Machine-learning estimates, not calculations

Within ML-HSE, Na on Zr's site next to a vacancy of O in monoclinic ZrO2 (P21/c) (remark: shallow levels aren't counted) is found to have an E(2+/+) - E_VBM of 0.43 eV.